Estimates for ideal, clean interfaces

| formula | functional | remark | work of separation [J m-2] |
|---|---|---|---|
| Al (100) on AlB2 (10-11) | ML-estimated r2SCAN+rVV10 | - | 2.06 |
| NbRh3 (110) on Ru (0001) | ML-estimated r2SCAN+rVV10 | - | 4.56 |
| Pt2Ge (10-10) on CdSnP2 (110) | ML-estimated r2SCAN+rVV10 | this method failed a lab check: work of separation | 2.14 |
| CaCN2 (01-12) on La2Zr2O7 (110) | ML-estimated r2SCAN+rVV10 | - | 0.85 |
| Cr5B3 (112) on TmTl (100) | ML-estimated r2SCAN+rVV10 | - | 3.74 |
| TbAs (100) on Ba2ZnN2 (101) | ML-estimated r2SCAN+rVV10 | this method failed a lab check: work of separation | 0.78 |
| Sr2NBr (0001) on AlP (111)A | ML-estimated r2SCAN+rVV10 | - | 0.79 |
| Pm-3m FeCo(110) on Pnma HfSi(001) | ML-estimated r2SCAN+rVV10 | - | 3.49 |
| P4/mmm MnPd(110) on P63/mmc Er(0001) | ML-estimated r2SCAN+rVV10 | - | 3.2 |
| Rh (100) on Pd (100) | ML-estimated r2SCAN+rVV10 | - | 5.11 |
| Ta3AlC2 (0001) on Au (111) | ML-estimated r2SCAN+rVV10 | - | 4.02 |
| Pt2Si (112) on Nb3Si2 (100) | ML-estimated r2SCAN+rVV10 | - | 3.63 |
| HoHg (100) on Mg2NF (001) | ML-estimated r2SCAN+rVV10 | this method failed a lab check: work of separation | 1.48 |
| LuPd (110) on MgSiN2 (010) | ML-estimated r2SCAN+rVV10 | this method failed a lab check: work of separation | 2.06 |
| Mn2Au (110) on LaMg (100) | ML-estimated r2SCAN+rVV10 | - | 2.19 |
| Dy (10-10) on Ir2Si (001) | ML-estimated r2SCAN+rVV10 | - | 4.49 |
| Ir (111) on LiPd (10-10) | ML-estimated r2SCAN+rVV10 | - | 3.77 |
| RbErO2 (0001) on BaGeO3 (001) | ML-estimated r2SCAN+rVV10 | - | 0.33 |
| LiCl (100) on InAs (110) | ML-estimated r2SCAN+rVV10 | - | 0.23 |
| Be (0001)/LiNbO3 (11−20) | ML-estimated r2SCAN+rVV10 | this method failed a lab check: a work of adhesion's change between two substrates | 1.36 |
| LaGa2 (10-12) on BeO2H2 (011) | ML-estimated r2SCAN+rVV10 | this method failed a lab check: work of separation | 0.94 |
| Fm-3m Ca(100) on Fd-3m LaMg2(100) | ML-estimated r2SCAN+rVV10 | - | 1.25 |
| Fm-3m Ir(111) on Pnma BiCuS2(001) | ML-estimated r2SCAN+rVV10 | this method failed a lab check: work of separation | 2.01 |
| Pm-3m KTaO3(100) on I-42d AgGaS2(101) | ML-estimated r2SCAN+rVV10 | - | 0.87 |